Surrogate-model predictions

1. silicon, Al_Si substitution next to Zn at a Si site: ML-estimated HSE06 complex binding energy, Al_Si(-1) + Zn_Si(+1) → Al_Si–Zn_Si(0) 1.16 eV
2. cubic Y2O3, Zr_Y-Fe_i complex: ML-estimated HSE06 neutral complex dissociation energy 0.41 eV
3. beta-Si3N4 (P63/m), Ag_Si-C_N pair: surrogate HSE06 binding energy when E_F lies at the conduction band's bottom -1.83 eV
4. crystalline InGaZnO4, with Ga and Zn ordered in rows, complex of substitutional K on the Zn sublattice and Zr replacing a Ga atom: ML-estimated HSE06 binding energy (positive if they attract) (between neutral defects) 2.75 eV
5. polar orthorhombic HfO2, Na on Hf's site next to Y on Hf's site: ML-HSE06 binding energy for all-neutral constituents 0.77 eV
6. h-BN (P63/mmc), hafnium replacing a boron atom paired with a manganese atom occupying a boron site: ML-HSE06 reaction energy gain for Hf_B(0) + Mn_B(-1) → Hf_B–Mn_B(-1) 1.26 eV
7. HfZrO4 (Pc), Ca_Zr-Zn_Hf complex, an ordered alloy: ML-predicted HSE06 binding energy (positive if they attract) (Ca_Zr(0) + Zn_Hf(+1) → Ca_Zr–Zn_Hf(+1)) 1.14 eV
8. zinc-blende GaAs (F-43m), Y_Ga substitutional defect next to the Ta-on-Ga substitution: estimated HSE06 binding energy associated with Ta_Ga(+2) + Y_Ga(0) → Ta_Ga–Y_Ga(+2) 0.07 eV